formula & symmetry & method & valence spin splitting [meV] \\
\hline
C$_{15}$H$_{10}$ClNO$_{4}$Al & P-1 & ML-r2SCAN + SOC & 0.00 \\